Surrogate-model predictions

When Si on Zn's site next to a vacancy of Zn in zinc-blende ZnS in F-43m is calculated with estimated HSE06, the binding energy (positive if they attract) (Si_Zn(+2) + v_Zn(0) → Si_Zn–v_Zn(+2)) is 0.6 eV.
When the phosphorus–chromium complex (P_Si–Cr_i) in quartz (silica) in P3_221, No. 154 is calculated with estimated HSE06 (remark: shallow levels aren't counted), the transition level above valence band (+3/+2) is 1.36 eV.